Machine-learning estimates, not calculations

With estimated r2SCAN+rVV10, we obtain for a cubic YbHg(111)/hexagonal Ni3N(0001) stack a work of separation of 2.88 J/m².
With estimated r2SCAN+rVV10, we obtain for a cubic HoTl(111)/cubic TbHg(110) stack a work of separation of 2.1 J/m².
With estimated r2SCAN+rVV10, we obtain for a hexagonal Hf(10-10)/rhombohedral RbDyS2(10-11) stack (remark: this method failed a lab check: work of separation) a work of separation of 1.7 J/m².
Calculations on a body-centered tetragonal In(101)/kagome CoSn(0001) stack with estimated r2SCAN+rVV10 yield a work of separation of 2.67 J/m².
Calculations on Al3Sc(111) on Sr-ended SrMoO3(001) (cubic perovskite structure) with estimated r2SCAN+rVV10 (remark: this method has passed no lab check, and failed one on pairs that react) yield a work of separation of 1.04 J/m².
With estimated r2SCAN+rVV10, we obtain for a tetragonal TiH2(101)/CsCl-type YbIn(100) stack a work of separation of 1.77 J/m².
Calculations on P-31m Ta2N(10-10) on Fm-3m LaMg3(110) with estimated r2SCAN+rVV10 yield a work of separation of 2.94 J/m².
Calculations on a cubic SiGe(110)/rhombohedral SbI3(01-12) stack with estimated r2SCAN+rVV10 yield a work of separation of 0.75 J/m².
Calculations on an orthorhombic VB(111)/Cu3Au-type PaIr3(110) stack with estimated r2SCAN+rVV10 yield a work of separation of 4.96 J/m².
With estimated r2SCAN+rVV10, we obtain for a cubic CoAl(110)/cubic V3Si(100) stack a work of separation of 4.24 J/m².
With estimated r2SCAN+rVV10, we obtain for Pm-3m ScRh3(111) on Pm-3m HoTl(110) a work of separation of 3.26 J/m².
Calculations on a cubic AcH2(111)/cubic GaAs(111)B stack with estimated r2SCAN+rVV10 (remark: this method failed a lab check: work of separation) yield a work of separation of 1.79 J/m².
With estimated r2SCAN+rVV10, we obtain for a monoclinic Ta2Se3(10-1)/monoclinic NbAs2(20-1) stack a work of separation of 0.64 J/m².
With estimated r2SCAN+rVV10, we obtain for Al(001) on ScB2(10−11) (aluminium diboride structure) (remark: this method has passed no lab check, and failed one on pairs that react) a work of separation of 2.52 J/m².
With estimated r2SCAN+rVV10, we obtain for Pm-3m SrTiO3(100) on Pnma ThSe2(100) a work of separation of 0.43 J/m².
Calculations on Bi(0001) bonded to KCl(110) with estimated r2SCAN+rVV10 (remark: this method failed a lab check: a work of adhesion's change between two substrates) yield a work of separation of 0.23 J/m².
Calculations on a hexagonal PtSb(10-10)/tetragonal Ti5Si4(001) stack with estimated r2SCAN+rVV10 yield a work of separation of 2.73 J/m².
With estimated r2SCAN+rVV10, we obtain for P212121 Ag2GeO3(001) on R-3c MgCO3(10-14) a work of separation of 0.98 J/m².
With estimated r2SCAN+rVV10, we obtain for a hexagonal Ti(10-11)/cubic CoGa(110) stack a work of separation of 4.17 J/m².
Calculations on I4/mmm Pt2Si(112) on P-62m Pd2Si(10-10) with estimated r2SCAN+rVV10 yield a work of separation of 2.99 J/m².
With estimated r2SCAN+rVV10, we obtain for a bcc W(111)/tetragonal ZrAl3(001) stack a work of separation of 4.09 J/m².
Calculations on a bcc Na(110)/cubic ZrMo2(110) stack with estimated r2SCAN+rVV10 yield a work of separation of 1.29 J/m².
With estimated r2SCAN+rVV10, we obtain for a tetragonal MoO2(100)/ZrSi2-type HfGe2(021) stack a work of separation of 1.17 J/m².
Calculations on a cubic HoTe(100)/cubic ErSb(100) stack with estimated r2SCAN+rVV10 yield a work of separation of 1.43 J/m².
With estimated r2SCAN+rVV10, we obtain for an orthorhombic Ti3B4(001)/orthorhombic Sr2Si(100) stack (remark: this method failed a lab check: work of separation) a work of separation of 1.61 J/m².
With estimated r2SCAN+rVV10, we obtain for a tetragonal MgF2(101)/tetragonal BaMoO4(101) stack a work of separation of 0.65 J/m².
Calculations on La(001) on Li3PO4(110) (lithiophosphate structure) with estimated r2SCAN+rVV10 (remark: this method failed a lab check: a work of adhesion's change between two substrates) yield a work of separation of 0.52 J/m².
With estimated r2SCAN+rVV10, we obtain for an α-SnWO4(010)/rhombohedral RbLuSe2(10-14) stack a work of separation of 0.37 J/m².
Calculations on a tetragonal CuAl2(211)/hexagonal Hf5Al3N(10-11) stack with estimated r2SCAN+rVV10 yield a work of separation of 3.16 J/m².
With estimated r2SCAN+rVV10, we obtain for a δ-Ni2Si(101)/orthorhombic Ni2Ge(101) stack a work of separation of 4.29 J/m².
With estimated r2SCAN+rVV10, we obtain for a cubic ZrB12(111)/SnSe(100) (Pnma) stack (remark: this method failed a lab check: work of separation) a work of separation of 1.13 J/m².
With estimated r2SCAN+rVV10, we obtain for a cubic LaRu2(100)/chalcopyrite CaGeN2(001) stack (remark: this method failed a lab check: work of separation) a work of separation of 2.97 J/m².